Estimates, from a fitted model

# ML-estimated Debye θ [K]; ML-estimated rigidity modulus [GPa]
Y2.91Lu0.09Co, 219, 20.4
Ag4FeGe2S7, 229, 18.2
AsGeTb2, 302, 51
MnCu4Zn3, 302, 42.0
B2PTa5, 430, 164
Y0.7Dy0.3 (space group P6_3/mmc), 211, 24.2
AgLuNi4, 323, 63
Dy3Ni13O2, 368, 67